Estimates, from a fitted model

Each compound, then its ML-estimated band-gap energy [eV]
Tm1.7In0.3S3 | 2.30
Lu0.32Dy0.68VO4 | 3.63
K0.1Na0.9InSe2O6 | 4.73
Gd4I6O | 0.98
SrGaGeH | 0.76
Sb2Se2.18S0.82 | 1.25
Al0.09In2.16Te4Cd0.5Ag0.25 | 0.82
NiSbS3 | 1.01
Ag2GeHgO4 | 1.71
Ge0.9956O0.9S0.1 | 2.31
AlH5C4O8 | 5.72
Cr0.12Fe0.88HoO3 | 2.04
ZnH4SeO5 | 5.11
RbCu2Br3 | 3.75
GaP0.85As0.15 (F-43m) | 2.13
Na0.1Ag0.9CdAsSe3 | 1.63